# Neural-network predictions for materials that may not exist (not first-principles results)

crystal, space group, method, remark, highest Γ-point phonon frequency [cm-1]
rhombohedral Ba₃V₂As₂O₁₃, R3̄, ML-r2SCAN, without LO-TO splitting, 918
triclinic Si₁₂H₂₂N₂O₂S₂, P1̄, ML-r2SCAN+rVV10, without LO-TO splitting, 2589
triclinic CeHf₃O₈, P1, ML-r2SCAN, without LO-TO splitting, 720
monoclinic TlMo₆P₇F₇, Cm, ML-r2SCAN+U, without LO-TO splitting, 561
orthorhombic BaHgS₂, Pmmn, ML-r2SCAN+rVV10, without LO-TO splitting, 348
monoclinic Li₂GeF₄, P2₁/c, ML-r2SCAN, without LO-TO splitting, 600
BaSrCaWO6, P-1, ML-r2SCAN, without LO-TO splitting, 822
tetragonal BaRaHI₂Br, P4/nmm, ML-r2SCAN+rVV10, without LO-TO splitting, 839
rhombohedral Mg₃Ge₃Sb₄Te₁₂, R3̄m, ML-r2SCAN+rVV10, without LO-TO splitting, 233
monoclinic Mn₂NiNb₂O₈, C2/c, ML-r2SCAN+U, without LO-TO splitting, 799
rhombohedral AgP₃Se₆, R3, ML-r2SCAN+rVV10, without LO-TO splitting, 453
tetragonal Ga₂GeSe, I4̄2d, ML-r2SCAN, without LO-TO splitting, 288
orthorhombic NiV₂O₅, Cmcm, ML-r2SCAN+U, without LO-TO splitting, 878
Cs4BiSb3, P21, ML-r2SCAN, without LO-TO splitting, 175
trigonal Ag₃Mg₂SbO₆, P3₁12, ML-r2SCAN, without LO-TO splitting, 681
Y15ZnCdTe13S4, P-6m2, ML-r2SCAN+rVV10, without LO-TO splitting, 290
tetragonal Hg₄SiO₄, P4₂/mmc, ML-r2SCAN0, without LO-TO splitting, 984
rhombohedral SrYAsS, R3m, ML-r2SCAN+rVV10, without LO-TO splitting, 242
cubic BaSr₇Ga₄Nb₄O₂₄, P4̄3m, ML-PBE0, without LO-TO splitting, 853
cubic Mg₂CoO₄, Fd3̄m, ML-r2SCAN, without LO-TO splitting, 694
monoclinic Tl₂(ClCO₃)F·Cl₂O, P2₁/m, ML-r2SCAN, without LO-TO splitting, 1801
FeSiP3O11, R-3c, ML-r2SCAN+U, without LO-TO splitting, 1320
tetragonal CeSiO₄, I4₁/amd, ML-HSE06, without LO-TO splitting, 957
monoclinic CaIn₅CoP₁₉, C2, ML-r2SCAN, without LO-TO splitting, 462